hexagonal Y5Hf5Si3Ge3 (P6_3/mcm, #193)
functional: ML-DFT-r2SCAN
orientation-averaged linear expansion coefficient α(300 K): 9 ppm/°C

hexagonal SrTiSi3O9 (P-6c2, #188)
functional: ML-r²SCAN, quasi-harmonic to first order
mean linear thermal expansion coefficient at room temperature from r2SCAN: 3 ppm/°C

tetragonal LuCu6Ta7O22 (P4/ncc, #130)
functional: ML-DFT-r2SCAN
orientation-averaged linear expansion coefficient α(300 K): 6 ppm/°C

(NO)(PF5)(PF6) (P2)
functional: ML-r²SCAN+rVV10, quasi-harmonic to first order
mean linear thermal expansion coefficient at room temperature from r2SCAN: 31 ppm/°C

cubic Hf3Zn3N (Fd-3m, #227)
functional: ML-DFT-r2SCAN
orientation-averaged linear expansion coefficient α(300 K): 10 ppm/°C

cubic PdSi2 (Fm-3m, #225)
functional: ML-DFT-r2SCAN
orientation-averaged linear expansion coefficient α(300 K): 11 ppm/°C

trigonal VCu3Rh4 (P3m1, #156)
functional: ML-DFT-r2SCAN
orientation-averaged linear expansion coefficient α(300 K): 10 ppm/°C

tetragonal CdIn2SnAs4 (I-42m, #121)
functional: ML-r²SCAN+rVV10, quasi-harmonic to first order
mean linear thermal expansion coefficient at room temperature from r2SCAN: 5 ppm/°C